Machine-learning estimates, not calculations

Task: estimate the surrogate r2SCAN+rVV10 result for Fm-3m VN(100) on P63/mmc PtSb(10-11).
Answer: work of interfacial separation 1.4 J m-2

Task: estimate the surrogate r2SCAN+rVV10 result for the TiSi2(021) (Cmcm)/rhombohedral Ba2NF(0001) interface (remark: this method failed a lab check: work of separation).
Answer: work of interfacial separation 0.9 J m-2